Machine-learning estimates, not calculations

formula & theory & remark & work of separation per unit area [J m-2] \\
\hline
Fd$\bar{3}$m YPt$_2$(111)/Fd$\bar{3}$m Si(100) interface & ML-predicted r²SCAN+rVV10 & this method failed a lab check: work of separation & 3 \\
P4$_2$/mnm IrO$_2$(100)/Im$\bar{3}$ IrSb$_3$(110) interface & ML-predicted r²SCAN+rVV10 & this method failed a lab check: work of separation & 2.39 \\
I$\bar{4}$2d CdSnAs$_2$(101)/Pm$\bar{3}$m Na$_3$OCl(110) interface & ML-predicted r²SCAN+rVV10 & - & 0.75 \\
Fm$\bar{3}$m LiI(111)/F$\bar{4}$3m CuI(111)A interface & ML-predicted r²SCAN+rVV10 & - & 0.58 \\